Machine-learning estimates for materials that may not exist (not first-principles results)

We ran ML-r2SCAN with HSE06 band edges on CoIn2 on O-terminated diamond(001) (remark: this method failed a lab check) and found that its electron barrier is 3.31 eV. When the zirconium indium cobalt selenide Zr6InCo10Se [Pnma, orthorhombic] is calculated with ML-r2SCAN, the shear modulus is 61 GPa. We ran ML-r2SCAN+rVV10 on CuRa2BiS [P63/mmc] and found that its energy of formation is -1.27 eV/atom. We ran ML-r2SCAN with HSE06's shift on glassy hafnium zirconium tantalum oxide (Hf0.57Zr0.26Ta0.17O2.085) (remark: a learned potential made the glass; this method failed a lab check) and found that its estimated Tauc gap is 4.98 eV. We ran ML-HSE06 with spin–orbit coupling on the junction between Ga0.9375In0.0625P and Ga0.4375Al0.5625As grown on GaP(001) (remark: this method failed a lab check) and found that its electron barrier from the first layer into the second is -0.28 eV. We ran ML-r2SCAN+rVV10 on a KMnF3(100)/Te(10-10) junction (remark: this method failed a lab check) and found that its work of separation is 0.40 J/m². When Ba4GaInO17V4 [P-1, triclinic] is calculated with ML-r2SCAN+U and HSE06, the electronic permittivity is 3.48. When amorphous Si45Cu30Mo25 oxide is calculated with ML-r2SCAN+rVV10 (remark: a learned potential made the glass), the formation energy is -2.39 eV/atom. We ran ML-r2SCAN+rVV10 with HSE06 band edges on ScAl3(110) deposited on MgO(100) (remark: this method failed a lab check) and found that its electron barrier is 2.25 eV. We ran ML-r2SCAN+rVV10 on SiGe2H3O [C2/m] and found that its hole mass is 0.69 m_e. We ran ML-r2SCAN on Sc8Hf3Te4Se [R-3m] and found that its plasma frequency is 2.09 eV. We ran ML-r2SCAN+U and HSE06 on the lanthanum chromium molybdenum oxide LaCrMoO6 [P-31c, trigonal] and found that its electronic permittivity is 4.90. We ran ML-r2SCAN+rVV10 on a neutral Te vacancy in HgZnTe2 [P-4m2] (Te-rich) and found that its defect formation energy is 1.75 eV. When the (001) surface of cesium tin germanide CsSn2Ge3 [I4/mmm, tetragonal] is calculated with ML-r2SCAN, the surface energy is 0.37 J/m2. When the junction between Ge0.40625Si0.59375 and As0.875Sn0.125 grown on Si0.75Ge0.25(001) is calculated with ML-HSE06 with spin–orbit coupling (remark: this method failed a lab check), the hole barrier from the first layer into the second is -0.08 eV. When the (01-12) surface of Hf-Li-Fe compound Hf3LiFe8 [P3m1, trigonal] is calculated with an ML model of the study of adsorption in HSE06 (starting from r2SCAN's structures), the adsorption energy of HCOO by HSE06 is -3.54 eV. When Ac3H3PoTe2 [P-6m2, hexagonal] is calculated with ML-r2SCAN, the mean electron mass is 0.40 m_e. When a dilute Ni solute in W (tungsten) [Pm-3n, cubic] is calculated with ML-r2SCAN, the heat of solution from its element is 0.68 eV. When glassy zinc tantalum gallium oxide (Zn0.63Ta0.2Ga0.17O1.385) is calculated with ML-r2SCAN+rVV10 (remark: a learned potential made the glass), the Young's modulus is 93 GPa. When Dy on Bi's site in BiF3 [R-3c] (in the growth that favours it most) is calculated with ML-r2SCAN with HSE06 band edges (remark: further charges may be stable), the formation energy with Fermi level in mid gap is 0.12 eV. When the (20-25) surface of Mg15TePb4N6O16 [R3m] is calculated with ML-r2SCAN+rVV10, the surface energy is 1.21 J/m2. When the (105) surface of platinum scandium sulfide PtSc2S4 [Immm, orthorhombic] is calculated with ML-r2SCAN, the surface energy is 0.57 J/m2. We ran ML-HSE06 on the C_Al defect in magnesium aluminum carbide MgAl14C12 [P2/m, monoclinic] (remark: further charges may be stable) and found that its transition level above valence band (+1/0) is 1.29 eV. When the Al_Si defect in Cu2MgS3SeSi [Cm, monoclinic] is calculated with ML-r2SCAN with HSE06 band edges (remark: further charges may be stable), the transition level above valence band (0/-1) is 0.19 eV.